A fitted model's guesses for real and hypothetical materials.

NiI2 (I-42d)
functional: ML-r2SCAN+rVV10
hole effective mass in the ab plane: 1.28 m_e

trigonal Cs2TcF6 (#164)
functional: ML-DFT-r2SCAN
hole effective mass in the ab plane: 36 m_e

tetragonal Ca8Sb5Cl (#82)
functional: ML-r2SCAN+rVV10
hole effective mass in the ab plane: 0.45 m_e

tetragonal Rb4AlSbCl12 (#123)
functional: ML-r2SCAN+rVV10
hole effective mass in the ab plane: 1.98 m_e

NaScS2 (R-3m)
functional: ML-DFT-r2SCAN
hole effective mass in the ab plane: 0.52 m_e

YScO2S (P4mm)
functional: ML-DFT-r2SCAN
hole effective mass in the ab plane: 0.79 m_e

zircon-type neodymium phosphate
functional: ML-DFT-r2SCAN
hole effective mass in the ab plane: 2.30 m_e

trigonal BaMg5Bi4 (#164)
functional: ML-r2SCAN+rVV10
hole effective mass in the ab plane: 0.67 m_e

tetragonal Cs2Ca2BiSb (#99)
functional: ML-r2SCAN+rVV10
hole effective mass in the ab plane: 2.61 m_e

CuHgZnScTe4 (I-4)
functional: ML-DFT-r2SCAN
hole effective mass in the ab plane: 0.94 m_e

NaCd3SbO6 (R-3c)
functional: ML-DFT-r2SCAN
hole effective mass in the ab plane: 3.3 m_e

trigonal CaMnBr6 (#162)
functional: ML-r2SCAN+U+rVV10
hole effective mass in the ab plane: 2.22 m_e

tetragonal AcVO4 (#141)
functional: ML-DFT-r2SCAN
hole effective mass in the ab plane: 3.05 m_e

rhombohedral chromium(III) sulfate (Cr2(SO4)3) (#148)
functional: ML-r2SCAN+U
hole effective mass in the ab plane: 19.3 m_e

tetragonal K2Cu2CrS4 (#132)
functional: ML-DFT-r2SCAN
hole effective mass in the ab plane: 1.23 m_e

trigonal CsAgSnF6 (#149)
functional: ML-DFT-r2SCAN
hole effective mass in the ab plane: 36 m_e

trigonal K5LaTl2SnBr12 (#163)
functional: ML-r2SCAN+rVV10
hole effective mass in the ab plane: 3.6 m_e

trigonal Fr6CsNa3Hf2Rh3Br27 (#164)
functional: ML-r2SCAN+rVV10
hole effective mass in the ab plane: 6.8 m_e

tetragonal potassium hexabromotellurate
functional: ML-r2SCAN+rVV10
hole effective mass in the ab plane: 2.47 m_e

Rb2PdF6 (P-3m1)
functional: ML-DFT-r2SCAN
hole effective mass in the ab plane: 11.7 m_e

rhombohedral LuIn(BO3)2 (#148)
functional: ML-DFT-r2SCAN
hole effective mass in the ab plane: 1.63 m_e

hexagonal CuAuTi2O4 (#187)
functional: ML-DFT-r2SCAN
hole effective mass in the ab plane: 0.93 m_e

tetragonal NaPaN2 (#141)
functional: ML-DFT-r2SCAN
hole effective mass in the ab plane: 0.82 m_e

rhombohedral RbAl(CO3)2 (#148)
functional: ML-DFT-r2SCAN
hole effective mass in the ab plane: 5.1 m_e

Ba3Na4SrTl4F24 (P-31c)
functional: ML-DFT-r2SCAN
hole effective mass in the ab plane: 15.3 m_e

ZnP2 (I4122)
functional: ML-DFT-r2SCAN
hole effective mass in the ab plane: 0.62 m_e

tetragonal ordered CaTe0.5S0.5 (#123)
functional: ML-r2SCAN+rVV10
hole effective mass in the ab plane: 0.45 m_e

trigonal RbInVCl6 (#149)
functional: ML-r2SCAN+U+rVV10
hole effective mass in the ab plane: 25.5 m_e

tetragonal ZnAlBO4 (#82)
functional: ML-DFT-r2SCAN
hole effective mass in the ab plane: 3.7 m_e

trigonal CrTiTaO6 (#144)
functional: ML-r2SCAN+U
hole effective mass in the ab plane: 9.7 m_e

Sr2TeS (R-3m)
functional: ML-r2SCAN+rVV10
hole effective mass in the ab plane: 0.56 m_e

trigonal MgTi(AsO4)2 (#147)
functional: ML-DFT-r2SCAN
hole effective mass in the ab plane: 3.8 m_e